compound & theory & remark & hole barrier from the first layer into the second [eV] \\
\hline
In$_{0.25}$Al$_{0.75}$N/In$_{0.3125}$Al$_{0.1875}$Ga$_{0.5}$N heterojunction, pseudomorphic on GaN(10$\bar{1}$0) & ML-HSE06 with spin–orbit coupling & this method failed a lab check & -0.38 \\
indium phosphide/In$_{0.4375}$Al$_{0.5}$Ga$_{0.0625}$As$_{0.6875}$P$_{0.3125}$ heterojunction, pseudomorphic on In$_{0.25}$Al$_{0.75}$As(001) & ML-HSE06 with spin–orbit coupling & this method failed a lab check & -0.01 \\
In$_{0.9375}$Ga$_{0.0625}$P/In$_{0.6875}$Ga$_{0.3125}$As$_{0.125}$P$_{0.875}$ heterojunction, pseudomorphic on GaAs(001) & ML-HSE06 with spin–orbit coupling & this method failed a lab check & -0.01 \\
AlAs$_{0.875}$Sb$_{0.125}$/Al$_{0.875}$Ga$_{0.125}$As heterojunction, pseudomorphic on Ge(110) & ML-HSE06 with spin–orbit coupling & this method failed a lab check & 0.24 \\
Si$_{0.125}$Ge$_{0.8125}$Sn$_{0.0625}$/Si$_{0.5}$Ge$_{0.5}$ heterojunction, pseudomorphic on Si(110) & ML-HSE06 with spin–orbit coupling & this method failed a lab check & 0.56 \\
silicon/Si$_{0.75}$Ge$_{0.25}$ heterojunction, pseudomorphic on Si$_{0.25}$Ge$_{0.75}$(001) & ML-HSE06 with spin–orbit coupling & this method failed a lab check & -0.12 \\
AlAs$_{0.9375}$P$_{0.0625}$/Al$_{0.125}$Ga$_{0.875}$As$_{0.375}$Sb$_{0.625}$ heterojunction, pseudomorphic on GaAs(001) & ML-HSE06 with spin–orbit coupling & this method failed a lab check & -1.38 \\
In$_{0.125}$Al$_{0.875}$As/AlAs$_{0.6875}$Sb$_{0.3125}$ heterojunction, pseudomorphic on GaSb(001) & ML-HSE06 with spin–orbit coupling & this method failed a lab check & -0.17 \\
InP/In0.5Ga0.5Sb on InP(001) & ML-HSE06 with spin–orbit coupling & this method failed a lab check & -1.43 \\
MgSe$_{0.75}$Te$_{0.25}$/zinc telluride heterojunction, pseudomorphic on InP(001) & ML-HSE06 with spin–orbit coupling & this method failed a lab check & -1.25 \\
InAs0.625P0.375/GaSb on In0.0625Al0.9375As(001) & ML-HSE06 with spin–orbit coupling & this method failed a lab check & -0.95 \\
In$_{0.8125}$Ga$_{0.1875}$As/Hg$_{0.6875}$Mg$_{0.3125}$Se heterojunction, pseudomorphic on In$_{0.5}$Al$_{0.5}$As(001) & ML-HSE06 with spin–orbit coupling & this method failed a lab check & 0.50 \\
Si$_{0.71875}$Ge$_{0.28125}$/Si$_{0.625}$Ge$_{0.375}$ heterojunction, pseudomorphic on In$_{0.875}$Al$_{0.125}$P(001) & ML-HSE06 with spin–orbit coupling & this method failed a lab check & -0.04 \\
Si$_{0.8125}$Ge$_{0.1875}$/silicon heterojunction, pseudomorphic on Ge(001) & ML-HSE06 with spin–orbit coupling & this method failed a lab check & 0.08 \\
GaAs$_{0.4375}$P$_{0.5}$Sb$_{0.0625}$/aluminum arsenide heterojunction, pseudomorphic on In$_{0.625}$Ga$_{0.375}$P(001) & ML-HSE06 with spin–orbit coupling & this method failed a lab check & 0.55 \\
In$_{0.4375}$Ga$_{0.5625}$As/In$_{0.75}$Al$_{0.125}$Ga$_{0.125}$As$_{0.0625}$P$_{0.9375}$ heterojunction, pseudomorphic on Al$_{0.75}$Ga$_{0.25}$As(001) & ML-HSE06 with spin–orbit coupling & this method failed a lab check & 0.56 \\
AlAs$_{0.75}$P$_{0.25}$/In$_{0.25}$Al$_{0.75}$As heterojunction, pseudomorphic on AlAs$_{0.75}$Sb$_{0.25}$(001) & ML-HSE06 with spin–orbit coupling & this method failed a lab check & -0.13 \\
Si$_{0.875}$Ge$_{0.0625}$Sn$_{0.0625}$/Si$_{0.125}$Ge$_{0.875}$ heterojunction, pseudomorphic on GaAs(001) & ML-HSE06 with spin–orbit coupling & this method failed a lab check & -0.39 \\
In$_{0.5}$Ga$_{0.5}$Sb/In$_{0.125}$Al$_{0.875}$As$_{0.375}$Sb$_{0.625}$ heterojunction, pseudomorphic on GaSb(110) & ML-HSE06 with spin–orbit coupling & this method failed a lab check & 0.72 \\
Zn$_{0.5}$Cd$_{0.5}$Se/indium phosphide heterojunction, pseudomorphic on InP(001) & ML-HSE06 with spin–orbit coupling & this method failed a lab check & -0.36 \\
In$_{0.0625}$Ga$_{0.9375}$As/gallium arsenide heterojunction, pseudomorphic on InP(001) & ML-HSE06 with spin–orbit coupling & this method failed a lab check & -0.01 \\
magnesium oxide/Al$_{0.3125}$Ga$_{0.6875}$N heterojunction, pseudomorphic on GaN(0001) & ML-HSE06 with spin–orbit coupling & this method failed a lab check & -0.54 \\
silicon/Ge$_{0.90625}$Sn$_{0.09375}$ heterojunction, pseudomorphic on GaAs$_{0.125}$P$_{0.875}$(001) & ML-HSE06 with spin–orbit coupling & this method failed a lab check & -1.22 \\
In$_{0.375}$Ga$_{0.625}$As/Al$_{0.125}$Ga$_{0.875}$As$_{0.25}$Sb$_{0.75}$ heterojunction, pseudomorphic on In$_{0.75}$Al$_{0.25}$As(001) & ML-HSE06 with spin–orbit coupling & this method failed a lab check & -0.33 \\